Sm<sub>2</sub>CuGe<sub>4</sub>O<sub>12</sub> [P-1] | ML-r2SCAN meta-GGA | mean electron mass: 13.3 electron masses
Ca<sub>4</sub>Nb<sub>2</sub>AlGaO<sub>12</sub> [P2<sub>1</sub>/c] | ML-r2SCAN meta-GGA | mean electron mass: 1.74 electron masses
Ca<sub>3</sub>Mn<sub>5</sub>Cd<sub>2</sub>F<sub>20</sub> [Cmmm] | ML-r2SCAN+U | mean electron mass: 0.58 electron masses
AcLi<sub>2</sub>SbS<sub>4</sub> [P2/m] | ML-r2SCAN meta-GGA | mean electron mass: 0.39 electron masses